Surrogate-model predictions

Task: estimate the estimated HSE06 result for the Se_S substitutional defect directly beside a single W vacancy in bulk 2H-WS2.
Answer: binding energy in the neutral charge state 0.19 eV